Output of a DFT surrogate.

crystal  space group  case  method  remark  result
rhombohedral Sb(0001)/tetragonal MgSiAs$_{2}$(100) Schottky contact  -  -  ML-r2SCAN+rVV10 with HSE06 band edges  this method failed a lab check  n-type barrier height 0.89 eV
CsYTe2  P63/mmc  -  ML-r2SCAN+rVV10  -  modulus of elasticity in shear 18.6 GPa
Bi$_{3}$Hf/amorphous ZrO$_{2}$ interface  -  -  ML-r2SCAN  a learned potential made the glass; this method failed a lab check  effective workfunction Φ$_{eff}$ 3.89 eV
MgLa/diamond(100) interface  -  -  ML-r2SCAN  -  interfacial energy 2.75 J/m²
alpha-Ca$_{2}$SiO$_{4}$  P-3m1  -  ML-r2SCAN  -  electronic dielectric permittivity ε$_{el}$ (r2SCAN meta-GGA) 2.86
largely disordered Tl$_{3}$Ni/amorphous HfO$_{2}$ interface  -  -  ML-r2SCAN  a learned potential made the glass  unrelaxed interfacial separation energy per unit area 0.43 J/m²
P-4m2 InGaP2(001) [zincblende (100)] on Pnma Sr2Ge(001)  -  -  ML-r2SCAN+rVV10  this method failed a lab check  W$_{sep}$ 1.40 J/m²
C$_{6}$H$_{20}$N$_{3}$O$_{8}$P  P2$_{1}$  -  ML-r2SCAN+rVV10  -  incompressibility 21.0 GPa
Cu1 In1 Mg2 S4  I-42m  -  ML-r2SCAN  without LO-TO splitting  maximum zone-center phonon frequency (no LO-TO splitting) 350 1/cm
cubic RhSi(110)/cubic LuMg(110) interface, fit 2  -  -  ML-r2SCAN+rVV10  this method failed a lab check  W$_{sep}$ 3.22 J/m²
C15H15N5O3Zn  P-1  -  ML-r2SCAN+rVV10  -  formation enthalpy -0.19 eV/atom
amorphous Ta51Ti24La14Nb11 oxide  -  -  ML-r2SCAN+rVV10  a learned potential made the glass  elastic modulus 92 GPa
crystalline W3AlN4 on amorphous HfO2  -  -  ML-r2SCAN  a learned potential made the glass; this method failed a lab check  effective workfunction Φ$_{eff}$ 4.20 eV
PbHf$_{0.25}$Ge$_{0.75}$O$_{3}$/CaSnO$_{3}$ (substrate: La$_{0.5}$Bi$_{0.5}$Al$_{0.75}$Sc$_{0.25}$O$_{3}$(001))  -  -  an ML model of a dielectric-dependent hybrid + spin-orbit coupling  this method failed a lab check  valence band offset (PbHf$_{0.25}$Ge$_{0.75}$O$_{3}$ relative to CaSnO$_{3}$) 1.61 eV
K7O2ICl2  I4/mmm  -  ML-HSE06  -  predicted VBM–CBM gap 2.27 eV
La1 O9 Pr3 W1  P6$_{3}$  neutral O vacancy, under oxygen-rich conditions  ML-r2SCAN  -  formation energy E$_{f}$ 5.65 eV